Estimates for ideal, clean interfaces

Fm-3m Al(100) on Amm2 BaTiO3(100) by ML-r2SCAN+rVV10 (remark: this method failed a lab check: work of separation) -> work of interfacial separation 1.84 J/m²
Cu(100) [Fm-3m]/SrGa4O7(110) [C2/c] by ML-r2SCAN+rVV10 (remark: this method failed a lab check: work of separation) -> work of interfacial separation 1.44 J/m²
NdTe(100) [Fm-3m]/GaS(0001) [P63/mmc] by ML-r2SCAN+rVV10 (remark: this method failed a lab check: work of separation) -> work of interfacial separation 0.4 J/m²
P21/m Ir4Si5(001) on Fd-3m Fe3O4(100) by ML-r2SCAN+rVV10 -> work of interfacial separation 2.23 J/m²
In2O3(11−20) (corundum type) covered by Pb(001) by ML-r2SCAN+rVV10 (remark: this method failed a lab check: a work of adhesion's change between two substrates) -> work of separation (WoS) 0.76 J/m²
TaRu(111) [P4/mmm]/RuAl2(111) [Fddd] by ML-r2SCAN+rVV10 (remark: this method failed a lab check: work of separation) -> work of interfacial separation 4.15 J/m²
Ni2Si(100) [Pnma]/TaN(10-10) [P-62m] by ML-r2SCAN+rVV10 -> work of interfacial separation 3.91 J/m²
BaSrTi2O6(100) [I4mm] [perovskite (110)]/AlInP2(100) [P-4m2] [zincblende (110)] by ML-r2SCAN+rVV10 -> work of interfacial separation 1.69 J/m²
Ti3AlN(111) [Pm-3m]/BN(0001) [P63/mmc] by ML-r2SCAN+rVV10 (remark: this method failed a lab check: work of separation) -> work of interfacial separation 0.39 J/m²
Ba3Nb2O8(01-15) [R-3m]/Te(10-10) [P3121] by ML-r2SCAN+rVV10 -> work of interfacial separation 0.33 J/m²
Ta(110) [Im-3m]/ZnGeAs2(100) [I-42d] by ML-r2SCAN+rVV10 (remark: this method failed a lab check: work of separation) -> work of interfacial separation 3.06 J/m²
As2Se3(010) [P21/c]/ScNiSb(110) [F-43m] by ML-r2SCAN+rVV10 -> work of interfacial separation 1.21 J/m²
Hf3Si2(100) [P4/mbm]/BaTiF6(10-10) [R-3m] by ML-r2SCAN+rVV10 (remark: this method failed a lab check: work of separation) -> work of interfacial separation 1.51 J/m²
AuSn4(001) [Ccce]/NiSb(0001) [P63/mmc] by ML-r2SCAN+rVV10 -> work of interfacial separation 2.78 J/m²
Zn2PN3(100) [Cmc21]/WS2(0001) [P63/mmc] by ML-r2SCAN+rVV10 -> work of interfacial separation 0.44 J/m²
Bi4Se3(0001) [R-3m]/Si(111) [Fd-3m] by ML-r2SCAN+rVV10 (remark: this method failed a lab check: work of separation) -> work of interfacial separation 1.58 J/m²